Approximate values from a learned model for materials that may not exist.

When Sn(SCN)F (Pnma) is calculated with ML-r2SCAN+rVV10, the bulk modulus B is 18.8 GPa.